Neural-network predictions

Ca$_{70}$Ti$_{19}$Zn$_{11}$ glass; ML-DFT (r2SCAN) (remark: a learned potential made the glass); formation energy: 0.13 eV atom⁻¹
SrBiYO2 [I4mm]; ML-DFT (r2SCAN); predicted band gap: 0.00 eV
AsMg$_2$Se$_2$ [C2/m]; ML-r2SCAN+D4; bulk modulus K: 51.0 GPa
KLaPuP2IO10 [C2/m]; ML-DFT (r2SCAN); r2SCAN electronic dielectric constant: 3.52